# Values estimated by a neural network

ML-r²SCAN with HSE06's shift run on glassy Se0.49S0.45As0.06 (remark: a learned potential made the glass; this method failed a lab check) finished: predicted E_Tauc = 1.8 eV
ML-r²SCAN with HSE06's shift run on amorphous Si58Ba35P7 oxide (remark: a learned potential made the glass; this method failed a lab check) finished: predicted E_Tauc = 6.3 eV
ML-r²SCAN with HSE06's shift run on amorphous Zr85Si15 oxide (remark: a learned potential made the glass; this method failed a lab check) finished: predicted E_Tauc = 5.2 eV
ML-r²SCAN with HSE06's shift run on amorphous N34Lu29Hf20Sr17 oxynitride with 35% N (remark: a learned potential made the glass; this method failed a lab check) finished: predicted E_Tauc = 3.4 eV
ML-r²SCAN with HSE06's shift run on glassy Hf0.79Zr0.14Al0.07Ox (remark: a learned potential made the glass; this method failed a lab check) finished: predicted E_Tauc = 5.4 eV
ML-r²SCAN with HSE06's shift run on amorphous Ge74Ta26 oxide (remark: a learned potential made the glass; this method failed a lab check) finished: predicted E_Tauc = 5.0 eV
ML-r²SCAN with HSE06's shift run on glassy aluminum silicon oxynitride (Al0.57Si0.43O1.493N0.148) (remark: a learned potential made the glass; this method failed a lab check) finished: predicted E_Tauc = 5.9 eV
ML-r²SCAN with HSE06's shift run on glassy Ta0.72Ti0.14Hf0.09Zr0.05Ox (remark: a learned potential made the glass; this method failed a lab check) finished: predicted E_Tauc = 4.5 eV
ML-r²SCAN with HSE06's shift run on glassy As0.4Ge0.34Se0.26 (remark: a learned potential made the glass; this method failed a lab check) finished: predicted E_Tauc = 0.7 eV
ML-r²SCAN with HSE06's shift run on glassy Se0.72Sb0.15Ge0.13 (remark: a learned potential made the glass; this method failed a lab check) finished: predicted E_Tauc = 1.5 eV
ML-r²SCAN with HSE06's shift run on glassy silicon boron oxynitride (Si0.53B0.47O1.611N0.103) (remark: a learned potential made the glass; this method failed a lab check) finished: predicted E_Tauc = 6.8 eV
ML-r²SCAN with HSE06's shift run on glassy yttrium lanthanum oxynitride (Y0.89La0.11O1.225N0.183) (remark: a learned potential made the glass; this method failed a lab check) finished: predicted E_Tauc = 3.5 eV
ML-r²SCAN with HSE06's shift run on glassy Zr0.86Lu0.14Ox (remark: a learned potential made the glass; this method failed a lab check) finished: predicted E_Tauc = 5.1 eV
ML-r²SCAN with HSE06's shift run on glassy Si0.79Ba0.21Ox (remark: a learned potential made the glass; this method failed a lab check) finished: predicted E_Tauc = 6.4 eV
ML-r²SCAN with HSE06's shift run on glassy Al0.49La0.42W0.09Ox (remark: a learned potential made the glass; this method failed a lab check) finished: predicted E_Tauc = 4.7 eV
ML-r²SCAN with HSE06's shift run on glassy Sn0.61Ga0.22W0.17Ox (remark: a learned potential made the glass; this method failed a lab check) finished: predicted E_Tauc = 3.3 eV
ML-r²SCAN with HSE06's shift run on glassy Nb0.52La0.48Ox (remark: a learned potential made the glass; this method failed a lab check) finished: predicted E_Tauc = 4.6 eV
ML-r²SCAN with HSE06's shift run on amorphous Si65B21Zr14 oxide (remark: a learned potential made the glass; this method failed a lab check) finished: predicted E_Tauc = 6.2 eV
ML-r²SCAN with HSE06's shift run on amorphous Zr65Sr35 oxide (remark: a learned potential made the glass; this method failed a lab check) finished: predicted E_Tauc = 5.3 eV
ML-r²SCAN with HSE06's shift run on glassy Se0.83Mg0.11Sn0.06 (remark: a learned potential made the glass; this method failed a lab check) finished: predicted E_Tauc = 1.4 eV
ML-r²SCAN with HSE06's shift run on amorphous Hf88Zr6Te6 oxide (remark: a learned potential made the glass; this method failed a lab check) finished: predicted E_Tauc = 4.8 eV
ML-r²SCAN with HSE06's shift run on glassy Y0.79Hf0.14P0.07Ox (remark: a learned potential made the glass; this method failed a lab check) finished: predicted E_Tauc = 5.4 eV
ML-r²SCAN with HSE06's shift run on amorphous Sb26Ag7S67 (remark: a learned potential made the glass; this method failed a lab check) finished: predicted E_Tauc = 1.6 eV
ML-r²SCAN with HSE06's shift run on glassy silicon titanium hafnium oxynitride (Si0.48Ti0.28Hf0.24O0.8N0.8) (remark: a learned potential made the glass; this method failed a lab check) finished: predicted E_Tauc = 3.3 eV